Machine-learned estimates follow: all values approximate what the named method would give, and none is a calculation or measurement. Some random noise has been added.

In ML-HSE, the binding energy of the complex (> 0 is attractive) for neutral defects associated with vanadium on B's site next to interstitial Mn in cubic BAs (F-43m) is 1.42 eV.
We report the ML-HSE binding energy (positive if they attract) (between neutral defects) for Zr at an interstitial site next to substitutional In on the B site in zinc-blende boron nitride as 0.4 eV.
The ML-HSE value of the pairing energy for neutral defects (> 0 is attractive) for the ($\mathrm{Co_{Si}}$–$\mathrm{Nb_{Si}}$) defect complex in Si-I is 2.2 eV.
Density functional theory with ML-HSE puts the binding energy of the complex (neutral defects, energy cost of separating the pair) for the Be_Cu–As_O complex in cuprite dicopper oxide at about 1.2 eV.
When Na(i)–Nb(Ge) in zinc-blende Si0.5Ge0.5 (ordered alloy structure) is treated with ML-HSE, the binding energy for neutral defects (> 0 is attractive) is about 0.75 eV.
Our ML-r2SCAN+rVV10 estimate of the relaxed separation work for titanium aluminide (101)/Pd-terminated PdCoO2(0001) with 7.3 atoms of C per square nanometre between film and substrate (remark: this method has passed no lab check, and failed one on pairs that react) is about 4.9 J/m².
If you need the dopant segregation energy (positive if the dopant prefers the semiconductor interior to every interface site) for the scandium arsenide/germanium(100) interface with the F_i defect (remark: an idealized interface), ML-r²SCAN gives -1.41 eV.
For reference, the ML-r²SCAN interfacial work of separation (both surfaces relaxed, impurity retained by the one that binds it more strongly) for the tin(100)/aluminum fluoride (01-12) boundary decorated with an amount of H equivalent to 0.40 ML (remark: not checked against measurements) is 0.1 J/m².
The binding energy for neutral defects (isolated defects minus complex) for the complex formed by an interstitial nitrogen atom and an interstitial vanadium atom in zinc blende ZnS (F$\bar{4}$3m), according to ML-HSE, is 5.04 eV.
According to ML-r2SCAN+rVV10, the relaxed film-substrate work of separation for iridium(001) deposited over 5.1e14 atoms/cm² of Zr on yttrium oxide (110) (remark: this method failed a lab check: a work of adhesion's change between two substrates) equals 2.8 J/m².
The ML-r²SCAN interface segregation energy (referenced to the dopant inside the semiconductor, negative if the best interface site attracts it) for P at a site normally held by Si at the interface between TiAl2 and silicon(111) (remark: an idealized interface) is about -0.5 eV.
In ML-HSE, the binding energy (positive if they attract) (between neutral defects) associated with B incorporated on the Hf sublattice paired with Sc at an interstitial site in hafnon (hafnium(IV) silicate) is 9.2 eV.
Estimated binding energy (positive if they attract) (between neutral defects) for copper on a lattice site complexed with barium on a lattice site (CuGe–BaGe) in Ge (germanium) (ML-HSE): 1.4 eV.
